compound, symmetry, system, functional, ionization potential [eV]
orthorhombic NaCuSe4, P2_12_12_1, "(011) facet, from the bulk band edges", ML-r²SCAN+rVV10, 4.92